Rough figures, taken from calculations and perturbed at random

crystal, symmetry, system, method, remark, result
wurtzite GaN, P63mc, complex of Al at a Ga site and a Ca_Ga substitution, approximate HSE06, -, location of ε(+1/0) above the valence band edge -0.08 eV
"Hf0.5Zr0.5O2 in hafnia's polar orthorhombic form, with Hf and Zr in alternate (001) planes", -, Mg on the Hf site paired with a Sr_Hf substitution, approximate HSE06, the host may rearrange around Mg_Hf–Sr_Hf(-2), position of the -2/-4 level above the VBM 2.05 eV
α-Al2O3, -, C_O-N_O pair, approximate HSE06, C_O–N_O(+5) may not be converged; the host may rearrange around C_O–N_O(+3), location of ε(+5/+3) above the valence band edge 1.41 eV
silicon, -, Si atom at an interstitial site beside Sn substituting for Si, approximate HSE06, -, ε(0/-1) referenced to the valence band edge 0.99 eV
4H-SiC, -, substitutional beryllium impurity at the silicon site neighboring a substitutional vanadium impurity at the silicon site, approximate HSE, -, binding energy (energy released on pairing) for neutral defects 1.94 eV
β-Ga2O3, -, C on O's site next to Ti on Ga's site, approximate HSE06, C_O–Ti_Ga(+6) has rearranged away from the named sites; C_O–Ti_Ga(+6) may not be converged; the host may rearrange around C_O–Ti_Ga(+5); C_O–Ti_Ga(+5) may not be converged; the host may rearrange around C_O–Ti_Ga(+6), position of the +6/+5 level above the VBM 1.61 eV
HfO2, Pca21, Al_Hf-V_O pair, approximate HSE06, -, binding energy (positive if they attract) (Fermi level at mid-gap) 1.48 eV
β-Si3N4, -, complex of O at a N site and O replacing a N atom, approximate HSE06, some electrons of O_N–O_N(-3) may be the host's own; the host may rearrange around O_N(-1), reaction energy gain for O_N(-1) + O_N(-1) + e⁻ → O_N–O_N(-3) 0.72 eV
alpha-quartz SiO2, -, Ge_Si substitutional defect adjacent to an extra Cu atom between lattice sites, approximate HSE06, -, +2/+1 ionization level above the VBM 2.1 eV
InP, F-43m, "mobile interstitial Si in the +2 charge state, zinc-blende", approximate r2SCAN, -, migration energy (in all three dimensions) 1.43 eV
zinc-blende GaAs, -, nearest-neighbour pair of In substituting for Ga and Si on the As sublattice, approximate HSE06, -, binding energy (positive if they attract) (In_Ga(0) + Si_As(-1) → In_Ga–Si_As(-1)) 0 eV